Estimated by a model fitted to DFT

Within ML-r2SCAN+rVV10, CuAu(101) [P4/mmm] on a NaRhO2(10-14) [R-3m] substrate (remark: this method failed a lab check: work of separation) is found to have an ideal work of separation of 1.3 J/m^2.